These calculated values have been blurred a little, so none is exact

compound; symmetry; case; theory; remark; result
monoclinic HfO2; -; 1NN complex of an interstitial H atom with a vacancy left by a missing Hf atom; approximate HSE06; the host may rearrange around v_Hf(-2); complex binding energy, v_Hf(-2) + H_i(+1) → v_Hf–H_i(-1) 2.17 eV
beta-Ga2O3; C2/m; interstitial Ga atom with the C_O substitutional defect as its nearest neighbour; approximate HSE06; -; binding energy of the complex formed via C_O(0) + Ga_i(+3) → C_O–Ga_i(+3) 0.34 eV
wurtzite GaN; P63mc; Sc on Ga's site next to interstitial Ga; approximate HSE06; Sc_Ga–Ga_i(+3) has rearranged away from the named sites; binding energy when E_F lies at the valence band's top 1.17 eV
Si-I; -; Al_Si-Al_Si complex; approximate HSE06; -; binding energy (positive if they attract) (Fermi level at the valence band's top) 0.57 eV